ML-r²SCAN gives tetragonal TaHf$_2$ScC$_4$ in P4/mmm an elastic shear modulus of 194 GPa.